Approximate values from a learned model for possibly hypothetical materials (not first-principles results):

When Sr2CuTeO6 [I4/mmm, No. 139] is calculated with ML-r2SCAN+U, the net magnetization is 0.000 T.